A fitted model's guesses for real and hypothetical materials (not calculations)

## GaP₁₋ₓSbₓ (x = 0.625)/GaP heterojunction grown on GaAs(001)
ML-HSE06 + SOC results
remark: this method failed a lab check
hole barrier from GaP₀.₃₇₅Sb₀.₆₂₅ into GaP: 0.93 eV

## NaGeB3 (R-3m), (0001) surface, from the bulk band edges
ML-DFT (r2SCAN) results
valence band maximum below the vacuum level: 3.73 eV

## Y2Pd5Ga3 (Cmc21)
ML-DFT (r2SCAN) results
predicted bandgap energy: 0.00 eV

## rutile IrO₂(110)/tetragonal HgCdTe₂(100) [zincblende (110)], coincidence cell 2
ML-r2SCAN+rVV10 results
remark: this method failed a lab check
ideal work of separation: 1.30 J/m^2

## Si/Zn₀.₈₁₂₅Cd₀.₁₈₇₅S₀.₂₅Se₀.₇₅ heterojunction grown on Ge(110)
ML-HSE06 + SOC results
remark: this method failed a lab check
hole barrier from Si into Zn₀.₈₁₂₅Cd₀.₁₈₇₅S₀.₂₅Se₀.₇₅: 0.98 eV

## Sn(100) on MgO(110) (rock salt structure)
ML-r2SCAN+rVV10 results
remark: this method failed a lab check
ideal work of separation: 1.03 J/m^2

## Sn5Sm2In (Cmcm), (061) surface
ML-DFT (PBEsol) results
work function: 3.98 eV

## YSc₂Rh (Pnma)
ML-DFT (r2SCAN) results
Drude plasma frequency: 1.69 eV

## NiSi₂(110)/monolayer SnSe
ML-r2SCAN+rVV10 with HSE06 band edges results
remark: this method failed a lab check
electron injection barrier: 0.92 eV

## CaSn(CO₃)₂ (Pc), neutral vacancy on the O sublattice, O-rich
ML-DFT (r2SCAN) results
energy of formation: 4.22 eV

## V₁₂P₈O₅F₅₅ (P1̄)
ML-r2SCAN+U results
E_f: -2.98 eV per atom

## Pt₂Ga₃ on top of GaN(0001)
ML-DFT (r2SCAN) results
interfacial energy γ: 1.44 J/m^2

## HfGaSn (P6₃/mmc), (101̄0) surface
ML-DFT (r2SCAN) results
work function: 4.27 eV

## In solute in Pd at 900 K
ML-DFT (r2SCAN) results
free energy of grain boundary segregation: -0.09 eV

## RuIn₄ (Im3̄m), (310) surface
ML-DFT (r2SCAN) results
surface energy σ: 0.96 J/m^2

## amorphous Al₂O₃/Sn₃Mo interface
ML-DFT (r2SCAN) results
remark: a learned potential made the glass; this method failed a lab check
effective work function: 4.28 eV